| Compound | Space group | Theory | Result |
|---|---|---|---|
| PtGa4Zn4Y(110) surface | P1 | ML-DFT (r2SCAN) | half the trace of the surface stress tensor (tensile positive) 1.15 N/m |
| BiAg3S4 | Pmn21 | ML-DFT (r2SCAN) | universal anisotropy index A^U 0.80 |
| Pd3IrCo3MnZr4Ca4 | P-62m | ML-DFT (r2SCAN) | R at the reflectance dip 46.6 % |
| OsCoRe3 | Ama2 | ML-DFT (r2SCAN) | hyperbolic bandwidth 0.000 eV |